Estimates, from a fitted model

Columns: ML-estimated shear modulus [gigapascals]; ML-estimated volume per atom [Å³ per atom]; ML-estimated Debye temperature [kelvin]
NbCr2PO8 (space group P42/mnm) | 91 10.82 620
In₀.₉₉C₀.₀₁ | 6.0 26.1 110
hexagonal ErInS (space group P6₃/mmc, hexagonal) | 31.3 23.5 230
ZnSiF6 | 33.9 11.42 420
Tb₀.₉Y₀.₁ | 22.2 31.9 170
MnO₈Se₃ | 22.0 14.17 290
Mn₀.₀₅Cr₀.₉₅Si | 118 12.28 690
FLuSe | 39.2 20.6 260
B₂Fe₂Ir | 102 9.71 420
FeRuSc | 54 15.33 340
AlC₃Hf₄ | 136 14.43 480
Tb2SiGa2O8 | 67 12.00 480
MgRuO3 | 73 10.26 540
Hf₂N₂O | 96 12.50 400
Fe₂O₄Te | 34.5 13.19 350
Sn₀.₂₅Pb₀.₇₅ | 11.8 30.2 110
Co₄Pt₁₀V | 87 14.04 290
Cd₂Hf | 42.5 20.7 220
AlGaS₅Te | 16.8 24.1 250
BaTi0.98Ge0.02O2.82H0.1 | 66 13.00 400
B₈C₄Mg₃Sc₄ | 104 10.63 780
BaGaP₃Zn₂ | 37.9 21.6 330
Fe₃O₁₂Sc₂Si₃ | 70 10.62 610
HfRuV | 66 16.20 300
Al0.32Fe0.68Ni3 | 82 11.25 450
MgCu2B2 | 69 10.61 490
Ti0.95Fe0.05Co | 59 13.38 410
Ta₀.₉₉Hf₀.₀₁C₀.₉₉ | 220 11.00 590
Er₆P | 30.2 27.8 200
Tl5Te4 | 10.7 32.2 100
Zn₀.₂₅Cu₀.₇₅HfCl₆ | 8.3 25.4 170
orthorhombic Hf₂Hg₃ (space group Cmcm, orthorhombic) | 41.7 20.7 190